Estimated by a model fitted to DFT

ML-estimated r²SCAN+rVV10 predicts that P42/mnm Bi2MgO6(101) on Pmmn CrSBr(001) has an ideal work of separation (W$_{sep}$) of 0.3 J m-2.

ML-estimated r²SCAN+rVV10 gives R-3m PdCoO2(01-12) on P63/mmc AgCoO2(10-10) (remark: this method failed a lab check: work of separation) an ideal work of separation (W$_{sep}$) of 1.8 J m-2.

ML-estimated r²SCAN+rVV10 predicts that K(110) on Sr-ended SrHfO3(101) (orthorhombic perovskite structure) (remark: this method failed a lab check: a work of adhesion's change between two substrates) has a separation work of 0.3 J m-2.

ML-estimated r²SCAN+rVV10 gives R3m GeTe(11$\bar{2}$0) on a Fm$\bar{3}$m LiCl(100) substrate an ideal work of separation (W$_{sep}$) of 0.2 J m-2.

ML-estimated r²SCAN+rVV10 gives Fm-3m ThSe(100) on P42/mnm ZnF2(100) (remark: this method failed a lab check: work of separation) an ideal work of separation (W$_{sep}$) of 1.1 J m-2.

ML-estimated r²SCAN+rVV10 gives Pm$\bar{3}$m RuAl(110) on a Fm$\bar{3}$m HoTe(100) substrate an ideal work of separation (W$_{sep}$) of 2.2 J m-2.

ML-estimated r²SCAN+rVV10 predicts that Pm$\bar{3}$m Sc$_{3}$InN(100) on a F$\bar{4}$3m TiPtSn(100) substrate (remark: this method failed a lab check: work of separation) has an ideal work of separation (W$_{sep}$) of 2.7 J m-2.

ML-estimated r²SCAN+rVV10 gives P6$_{3}$/mmc AuSn(10$\bar{1}$1) on a Cmce KO(111) substrate (remark: this method failed a lab check: work of separation) an ideal work of separation (W$_{sep}$) of 0.6 J m-2.

ML-estimated r²SCAN+rVV10 gives Fm$\bar{3}$m SrF$_{2}$(110) on an Ima2 Sr$_{2}$In$_{2}$O$_{5}$(100) substrate an ideal work of separation (W$_{sep}$) of 1 J m-2.

ML-estimated r²SCAN+rVV10 gives Pm$\bar{3}$m TiRe(100) on a Fm$\bar{3}$m Th(111) substrate an ideal work of separation (W$_{sep}$) of 4.6 J m-2.

ML-estimated r²SCAN+rVV10 predicts that I-42d MgSiAs2(001) on I-42m Cu2ZnSiTe4(001) has an ideal work of separation (W$_{sep}$) of 0.8 J m-2.

ML-estimated r²SCAN+rVV10 gives P$\bar{3}$m1 Ag$_{2}$F(01$\bar{1}$1) on a R$\bar{3}$m RbSmSe$_{2}$(10$\bar{1}$4) substrate (remark: this method failed a lab check: work of separation) an ideal work of separation (W$_{sep}$) of 0.9 J m-2.

ML-estimated r²SCAN+rVV10 predicts that I4/mcm Hf$_{2}$Si(211) on a Pm$\bar{3}$m NbIr$_{3}$(110) substrate has an ideal work of separation (W$_{sep}$) of 5.8 J m-2.

ML-estimated r²SCAN+rVV10 gives R$\bar{3}$m KPrO$_{2}$(10$\bar{1}$4) on a Pnma Ba$_{3}$GeO(010) substrate an ideal work of separation (W$_{sep}$) of 0.7 J m-2.

ML-estimated r²SCAN+rVV10 predicts that Cmcm ScGe(010) on a Fm$\bar{3}$m Co$_{2}$MnSi(211) substrate has an ideal work of separation (W$_{sep}$) of 3.2 J m-2.

ML-estimated r²SCAN+rVV10 predicts that In(101) on top of SnO$_{2}$(100) (remark: this method failed a lab check: a work of adhesion's change between two substrates) has a separation work of 1 J m-2.

ML-estimated r²SCAN+rVV10 predicts that I4/mmm Pt$_{2}$Si(101) on a P$\bar{3}$m1 Zr$_{5}$Te$_{6}$(10$\bar{1}$0) substrate has an ideal work of separation (W$_{sep}$) of 1.9 J m-2.

ML-estimated r²SCAN+rVV10 gives I4$_{1}$md NbP(001) on a R$\bar{3}$m SrNiF$_{6}$(11$\bar{2}$0) substrate (remark: this method failed a lab check: work of separation) an ideal work of separation (W$_{sep}$) of 5.3 J m-2.

ML-estimated r²SCAN+rVV10 gives P4/mmm TaRu(110) on a P4$_{2}$/mnm MoO$_{2}$(100) substrate an ideal work of separation (W$_{sep}$) of 3.4 J m-2.

ML-estimated r²SCAN+rVV10 gives Pnnm NiSb2(101) on Fm-3m TiC(100) an ideal work of separation (W$_{sep}$) of 1.1 J m-2.

ML-estimated r²SCAN+rVV10 predicts that P4/mbm YB$_{4}$(100) on a P4/mmm FePt(100) substrate has an ideal work of separation (W$_{sep}$) of 3 J m-2.

ML-estimated r²SCAN+rVV10 gives P63/mmc Ti2GaN(0001) on Pnnm CuSe2(010) an ideal work of separation (W$_{sep}$) of 3.8 J m-2.

ML-estimated r²SCAN+rVV10 predicts that Pb(001) on top of GaN(11$\bar{2}$0) (remark: this method failed its lab check) has a separation work of 0.8 J m-2.

ML-estimated r²SCAN+rVV10 gives P4/mbm V$_{3}$B$_{2}$(201) on an I4/mmm Ba$_{2}$ZrO$_{4}$(001) substrate (remark: this method failed a lab check: work of separation) an ideal work of separation (W$_{sep}$) of 1.1 J m-2.

ML-estimated r²SCAN+rVV10 predicts that Cmc2$_{1}$ SrBi$_{2}$Ta$_{2}$O$_{9}$(110) on an I$\bar{4}$2d CuAlSe$_{2}$(101) substrate has an ideal work of separation (W$_{sep}$) of 1.3 J m-2.

ML-estimated r²SCAN+rVV10 predicts that Fm$\bar{3}$m Au(110) on a P6/mmm LaGa$_{2}$(10$\bar{1}$2) substrate has an ideal work of separation (W$_{sep}$) of 2.9 J m-2.

ML-estimated r²SCAN+rVV10 predicts that Pm$\bar{3}$m ThRh$_{3}$(100) on an I$\bar{4}$ Zr$_{3}$Te(100) substrate has an ideal work of separation (W$_{sep}$) of 4.7 J m-2.

ML-estimated r²SCAN+rVV10 predicts that P6$_{3}$/mmc Zr$_{2}$N$_{2}$S(0001) on a P6$_{3}$mc GaN(10$\bar{1}$0) substrate has an ideal work of separation (W$_{sep}$) of 1.4 J m-2.

ML-estimated r²SCAN+rVV10 predicts that Cmce CoGe2(110) on P63/mmc Hf2S(0001) has an ideal work of separation (W$_{sep}$) of 4.1 J m-2.

ML-estimated r²SCAN+rVV10 gives Pmmn RuB$_{2}$(001) on a Fd$\bar{3}$m Si(100) substrate (remark: this method failed a lab check: work of separation) an ideal work of separation (W$_{sep}$) of 3.2 J m-2.

ML-estimated r²SCAN+rVV10 predicts that Pnma GdAlO$_{3}$(110) on a Fm$\bar{3}$m K$_{2}$Pt(111) substrate has an ideal work of separation (W$_{sep}$) of 1.1 J m-2.

ML-estimated r²SCAN+rVV10 gives P4/mbm V3B2(100) on Fd-3m ZnGa2O4(100) (remark: this method failed a lab check: work of separation) an ideal work of separation (W$_{sep}$) of 4.1 J m-2.